# A fitted model's guesses for possibly hypothetical materials

formula  space group  case  theory  remark  result
D022 NbGa3(101)/stannite Cu2CdGeTe4(110) stack  -  -  ML-r²SCAN+rVV10 with HSE06 band edges  this method failed a lab check  electron barrier 0.18 eV
orthorhombic LaYO3(100)/tetragonal Cs2HgO2(001) stack, lattice match 2  -  -  ML-r²SCAN+rVV10 with HSE06 band edges  -  valence offset (film less substrate) -1.24 eV
glassy hafnium aluminum zirconium silicon oxide (Hf0.43Al0.27Zr0.15Si0.15O1.865)  -  -  ML-r²SCAN+rVV10  a learned potential made the glass  density 6.35 g/cm³
In4Te  P-3m1, trigonal  (01-13) face  ML-r²SCAN+rVV10  -  surface energy 0.44 J/m2
orthorhombic YGe(001)/Ruddlesden-Popper Ba2ZrS4(101) stack, lattice match 2  -  -  ML-r²SCAN+rVV10 with HSE06 band edges  this method failed a lab check  electron barrier -0.62 eV
CaLa2O4  Fd-3m, cubic  -  ML-r2SCAN meta-GGA  -  electronic permittivity 3.66
Mg3WN4  Pmn21, orthorhombic  Al_Mg, at the chemical potential limit most favorable to the defect  ML-r²SCAN with HSE06 band edges  further charges may be stable  formation energy with Fermi level in mid gap 0.48 eV
W2TiGe3  P21, monoclinic  -  ML-r2SCAN meta-GGA  -  shear modulus 109 GPa
Mn6Si2Ir3Pt4Rh7  Cmmm, orthorhombic  -  ML-r2SCAN meta-GGA  -  formation energy -0.52 eV/atom
InGaAs (25% In)/MgSSe (75% Se) interface grown on AlSb(001)  -  -  ML-HSE06+SOC  this method failed a lab check  hole barrier from the first layer into the second 1.88 eV
SrSnO3/Sr0.5Ca0.5ZrO3 interface grown on SrTiO3(001)  -  -  an ML model of a dielectric-dependent hybrid+SOC  this method failed a lab check  electron barrier from the first layer into the second 1.66 eV
Ga4GeSb2Te  I-42m, tetragonal  N_Te  ML-r²SCAN+rVV10 with HSE06 band edges  further charges may be stable  transition level above valence band (0/-1) 0.00 eV
La7CoPt4  Cm, monoclinic  (001) face  ML-RPBE  -  adsorption energy of CO by RPBE -1.33 eV
amorphous Ta64Al15S13Y8 oxide  -  -  ML-r²SCAN with HSE06's shift  a learned potential made the glass; this method failed a lab check  predicted Tauc gap 4.79 eV
AcPu2N4  Fd-3m  (110) surface  ML-r2SCAN meta-GGA  -  surface energy 1.14 J/m2
Ba7VP16Pt2Rh14  I4/mmm, tetragonal  -  ML-r2SCAN meta-GGA  -  shear modulus 50 GPa